Read every value below as a machine-learned estimate of what the stated method would give, not as a calculation or measurement. Some random noise has been added.

According to ML-estimated HSE06, the interstitial trapping energy for diamond cubic Si (Fd-3m) containing interstitial molybdenum attached to a vacancy decorated with one Sb on adjacent substitutional sites (remark: all defects neutral) equals 2.5 eV.
The ML-estimated HSE06 result for the pair binding energy (neutral pair from neutral constituents, positive if bound) of Br on Si's site next to S on Si's site in diamond cubic Si (Fd-3m) is 2.5 eV.
For reference, the ML-estimated HSE06 binding energy Eb (neutral defects, isolated defects minus complex) for Al on Si's site next to Cu on Ge's site in zinc-blende SiGe (F-43m, an ordered alloy) is 0.3 eV.
Modelling Nb on Si's site next to interstitial Mn in diamond cubic Si (Fd-3m) with ML-estimated HSE06, one finds that the binding energy of the complex (positive means attraction) for neutral pair from neutral constituents is about 1.7 eV.
For the S–O complex (S$_{\mathrm{i}}$–O$_{\mathrm{Si}}$) in Si, we find the ML-estimated HSE06 E$_{bind}$ (neutral defects, energy released on pairing) to be about 2.9 eV.
ML-estimated HSE06 puts the complex binding energy for neutral pair from neutral constituents (energy cost of separating the pair) for the S–H complex (Sᵢ–H_Ge) in zinc-blende Si₀.₅Ge₀.₅ (an ordered alloy) at about 3.3 eV.
Question: For substitutional Fe complexed with substitutional Hf in diamond cubic Si (Fd-3m), what is the binding energy (positive if they attract) (between neutral defects) in ML-estimated HSE06? Answer: 2.02 eV.
The ML-estimated HSE06 binding energy (isolated defects minus complex) for neutral pair from neutral constituents for Nb on Ge's site next to interstitial Fe in zinc-blende SiGe (F-43m, an ordered alloy) is about 1.9 eV.
Q: What is the ML-estimated HSE06 binding energy (positive if they attract) (between neutral defects) for the palladium-platinum pair (Pd(i)–Pt(i)) in Ge? A: 1.14 eV.
Evaluating the interstitial trapping energy for the chromium interstitial attached to a vacant site bordered by two S in substitutional positions in silicon (remark: all defects neutral) with ML-estimated HSE06 gives 1.52 eV.
The ML-estimated HSE06 value of the binding energy (positive if they attract) (between neutral defects) for the oxygen-nickel pair (O_Si–Ni_i) in silicon-I is about 1.85 eV.
Checked the ML-estimated HSE06 association energy for neutral defects (energy cost of separating the pair) for Ru on Si's site next to interstitial Co in diamond cubic Si (Fd-3m) and got about 1.3 eV.
Property: pair binding energy (neutral pair from neutral constituents, energy released on pairing); system: the Cd-Ta pair (Cd_Ge–Ta_Si) in zinc-blende SiGe (ordered alloy phase); ML-estimated HSE06 value: 1.3 eV.
Next is interstitial Ti next to interstitial Ti in diamond-cubic Ge (Fd-3m), where ML-estimated HSE06 puts the binding energy (positive if they attract) (between neutral defects) at 1.6 eV.
Going by ML-estimated HSE06, the binding energy of the complex (positive if bound) for neutral defects for a Hf–Se defect pair (Hf_i–Se_Si) in zinc blende SiGe (F-43m, chemically ordered alloy) should be 1.5 eV.
ML-estimated HSE06 | the Ag_Si–O_i pair in Si (silicon) | E_bind (positive = bound) for neutral pair from neutral constituents | about 0.5 eV
In the ML-estimated HSE06 description of the complex formed by a substitutional lanthanum impurity and interstitial boron in Si, the Eb (neutral defects, isolated defects minus complex) is about 3.2 eV.
